Machine-learning estimates, not calculations

compound	symmetry	system	functional	result
crystalline InGaZnO4, with Ga and Zn ordered in rows	-	P interstitial carrying total charge +3	estimated r2SCAN	long-range migration barrier 1.59 eV
rutile GeO2	-	interstitial Mn atom with charge +1	surrogate HSE06	activation energy for migration 0.88 eV
GaN	P63mc	O_int^-2, wurtzite	ML-estimated r2SCAN	migration barrier 1.62 eV
ZrO2	P42/nmc	diffusing Ga interstitials in charge state +3, tetragonal	estimated HSE06	kinetic barrier to long-range diffusion 2.01 eV
zinc-blende GaAs	-	S_int with charge -2	ML-predicted r2SCAN	migration barrier 1.1 eV
Ge	-	Sn_Ge bound to a nearest-neighbour Ge vacancy, q = 0, diamond-cubic	surrogate r2SCAN	migration barrier 1.04 eV
Si3N4	-	P interstitial in the +3 charge state, β-phase	estimated r2SCAN	migration barrier 0.57 eV
zinc-blende CdTe	-	Zr_int^+2	ML-estimated r2SCAN	activation energy for migration 1.17 eV
CaF2	Fm-3m	interstitial B atoms with charge +1, fluorite-type	ML-estimated HSE06	energy barrier for diffusion (excluding formation) 1.02 eV
rock-salt MgO	-	+1 state of interstitial B	estimated r2SCAN	migration barrier 1.68 eV
4H-SiC	-	diffusing Mn interstitials in the +2 charge state	estimated HSE06	energy barrier for diffusion (excluding formation) 2.89 eV
SiGe, ordered as zinc blende (the real alloy is random)	-	diffusing Pd interstitials in the +1 charge state	ML-estimated HSE06	kinetic barrier to long-range diffusion 0.33 eV
Si2N2O	Cmc21	Sc on interstitial sites, q = +3, orthorhombic	ML-estimated r2SCAN	long-range migration barrier 1 eV
SnO2	P42/mnm	Fe hopping via vacancies, rutile, on Sn's site, paired with a vacancy of Sn, charge -5	surrogate r2SCAN	kinetic barrier to long-range diffusion 2.08 eV
BN	P63/mmc	Ge migration by the interstitial mechanism, hexagonal, charge +1	ML-HSE06	hopping barrier for long-range diffusion 0.34 eV
LiTaO3	R3c	interstitially diffusing Ge carrying total charge +4, rhombohedral	surrogate r2SCAN	activation energy for migration 2.35 eV
ZnTe	F-43m	Co migration by the interstitial mechanism, zinc-blende, charge +2	surrogate r2SCAN	migration barrier 0.45 eV
zinc-blende GaSb	-	+2 state of Mo interstitial	ML-r2SCAN	migration barrier 1.12 eV
ZnSe	F-43m	As migration by the interstitial mechanism, zinc-blende, charge -1	estimated r2SCAN	migration enthalpy 0.75 eV
Ga2O3	C2/m	Au interstitial carrying total charge -1, β-phase	ML-predicted HSE06	kinetic barrier to long-range diffusion 0.77 eV
rutile TiO2	-	Br_int, q = +3	surrogate r2SCAN	migration barrier 1.18 eV
C	Fd-3m	vacancy-assisted Mo on C sites (with V_C) in charge state +1, diamond-cubic	ML-r2SCAN	migration barrier 8.91 eV
AlN	P63mc	interstitial Mn in charge state 0, wurtzite	ML-estimated r2SCAN	activation energy for migration 1.27 eV
La2O3	P-3m1	vacancy-mediated As_O (V_O partner) [+1], hexagonal	estimated r2SCAN	kinetic barrier to long-range diffusion 1.97 eV
rock-salt TiC	-	Ge_Ti–V_Ti complex	surrogate r2SCAN	rate-limiting migration barrier 4.38 eV
GaP	-	F interstitial [+1], zinc-blende	ML-predicted r2SCAN	diffusion barrier 1.52 eV